A fitted model's guesses for known or invented materials (not simulated directly)

Compound & Space group & Theory & Ideal solar cell efficiency η (thickness L = 0.5 μm, direct absorption) [%] \\
\hline
Sc4N2O3 & C2/m & ML-r²SCAN shifted to the HSE06 gap & 2 \\
Na$_2$TlSbCl$_6$ & R$\bar{3}$ & ML-r²SCAN shifted to the HSE06 gap with spin–orbit coupling & 4 \\
Mg$_2$AlTaN$_4$ & I$\bar{4}$2m & ML-r²SCAN shifted to the HSE06 gap & 0 \\
CuUVO$_6$ & P2$_1$/c & ML-r²SCAN shifted to the HSE06 gap & 11 \\
Rb6AlF12 & R-3 & ML-r²SCAN shifted to the HSE06 gap & 2 \\
C$_{13}$H$_{17}$FO$_5$S & P2$_1$ & ML-r²SCAN+rVV10 shifted to the HSE06 gap & 0 \\
Rb$_7$Sr$_3$Be$_4$As$_7$ & P$\bar{4}$m2 & ML-r²SCAN+rVV10 shifted to the HSE06 gap & 19 \\
C$_{14}$H$_{19}$N$_2$O$_2$ & Cc & ML-r²SCAN+rVV10 shifted to the HSE06 gap & 2 \\
Na$_4$CdV$_5$O$_{15}$Cl & P4 & ML-r²SCAN shifted to the HSE06 gap & 1 \\
Sn2MnGeO6 & Fm-3m & ML-r²SCAN+U shifted to the HSE06 gap & 6 \\
Cs4ZnMo2F12 & Fm-3m & ML-r²SCAN+U shifted to the HSE06 gap & 0 \\
C$_{12}$H$_{10}$CuCl$_2$O$_6$ & Cc & ML-r²SCAN+rVV10 shifted to the HSE06 gap & 1 \\
Li$_2$PdOF$_4$ & Cc & ML-r²SCAN+U shifted to the HSE06 gap & 3 \\
Tl$_3$CaNi$_2$F$_9$ & P$\bar{3}$m1 & ML-r²SCAN+U shifted to the HSE06 gap & 0 \\
KH$_4$C$_2$PO$_6$ & P2$_1$ & ML-r²SCAN shifted to the HSE06 gap with spin–orbit coupling & 0 \\
La$_6$NbAsO$_{14}$ & Cmcm & ML-r²SCAN shifted to the HSE06 gap & 0 \\